| crystal | space group | case | functional | remark | result |
|---|---|---|---|---|---|
| rhombohedral Ni$_{14}$Co$_{10}$FeS$_{46}$ | R$\bar{3}$m, rhombohedral | - | ML-r2SCAN | - | G 46.8 GPa |
| (110) orthorhombic ZrWTa$_{3}$ surface | Cmcm, orthorhombic | - | ML-r2SCAN | - | electron work function 3.83 eV |
| orthorhombic W$_{2}$Ti$_{3}$O$_{12}$ | Pbcn, orthorhombic | - | ML-r2SCAN | - | hole effective mass 5.2 m₀ |
| cubic Au$_{3}$Rb$_{4}$Cl | Im$\bar{3}$m, cubic | - | ML-r2SCAN | - | electronic part of the relative permittivity at the r²SCAN level 4.58 |
| hexagonal C | P6$_{3}$/mmc, hexagonal | isolated V impurity | ML-r2SCAN+rVV10 | - | solution enthalpy referenced to the pure solute element 4.45 eV |
| PtSb on top of N-terminated diamond(110) | - | - | ML-r2SCAN | - | energy per unit interface area 5.07 J/m² |
| SrCu21NiPd9Au11 | Cmcm | - | ML-r2SCAN | - | estimated band gap E$_{g}$ 0.00 eV |
| amorphous Si$_{0.89}$B$_{0.11}$O$_{0.354}$N$_{1.061}$ | - | - | ML-r2SCAN+rVV10 | a learned potential made the glass | Young's modulus E 210 GPa |
| cubic RhBiSe | P2$_{1}$3, cubic | I incorporated on the Se sublattice | ML-HSE06 | further charges may be stable | (0/+) thermodynamic transition level above the valence band edge 0.69 eV |
| tetragonal Be$_{2}$GeSnAs$_{4}$ | I$\bar{4}$, tetragonal | Al incorporated on the Ge sublattice | ML-r2SCAN with HSE06 band edges | further charges may be stable | (-/0) thermodynamic transition level above the valence band edge 0.02 eV |
| monoclinic Pd$_{2}$Ni$_{3}$Fe | C2/m, monoclinic | - | ML-r2SCAN | - | plasma energy ħω_p 5.52 eV |
| Zr3Ti13 | Amm2 | (015) surface | ML-r2SCAN | - | surface energy γ 1.96 J/m² |
| amorphous Y36Zr26Al26Hf12 oxide | - | - | ML-r2SCAN+rVV10 | a learned potential made the glass | Young's modulus E 132 GPa |
| trigonal GaNiTi | P$\bar{3}$m1, trigonal | - | ML-r2SCAN | - | G 71 GPa |
| amorphous 93CaO–7La$_{2}$O$_{3}$ (mol%) | - | - | ML-r2SCAN with HSE06's shift | a learned potential made the glass; this method failed a lab check | estimated Tauc gap 4.37 eV |
| RuO$_{2}$(110)/1L α-In$_{2}$Se$_{3}$ (tetrahedral In down) contact | - | - | ML-r2SCAN+rVV10 with HSE06 band edges | this method failed a lab check | Schottky barrier to the conduction band 0.96 eV |